Sc₃Zr₂O₈ [No. 12]
functional: ML-DFT (r2SCAN)
interband imaginary permittivity ε″ at 1 eV: 2.80

Cd5(PO4)3Cl [P63/m]
functional: ML-DFT (r2SCAN)
frequency of the most intense IR-active phonon: 1063 cm-1

Sr₆Bi₂OsO₁₀ [No. 15]
functional: ML-DFT (r2SCAN)
⟨ωph⟩: 244 cm-1

Ti₂TaCu [No. 123]
functional: ML-DFT (r2SCAN)
interband imaginary permittivity ε″ at 1.25 eV: 35.0